Values estimated by a neural network for real and hypothetical materials:

Cu(111) on MoSi2(001) (molybdenum disilicide structure) by ML-r²SCAN+rVV10 (remark: this method failed a lab check) => interfacial cleavage energy 3.3 J/m^2
zircon-type VYO₄, Fe_V by ML-r²SCAN with HSE06 band edges (remark: further charges may be stable) => (0/-) level relative to the valence band maximum 2.7 eV
silver lithium titanium sulfide Ag₂Li₂TiS₄ (I4̄2m) by ML-DFT-r2SCAN => effective mass of holes 1.3 m0
Ba2GeO2S2 (P21/m) by ML-DFT-r2SCAN => high-frequency dielectric constant ε∞ (r2SCAN) 4.0
zirconium aluminum telluride Zr₆AlTe₂ (P6̄2m) by ML-DFT-r2SCAN => modulus of rigidity 49 GPa
intermetallic NiRuGaAl (R3̄m) by ML-DFT-r2SCAN => bulk modulus B0 198 GPa
Sr₂SiS₃(100) surface (P1̄), from the bulk band edges by ML-r²SCAN+rVV10 => ionisation energy 4.2 eV
manganese zinc iridium oxide Mn₂ZnIrO₆ (R3) by ML-DFT-r2SCAN => ΔHf -1.6 eV atom⁻¹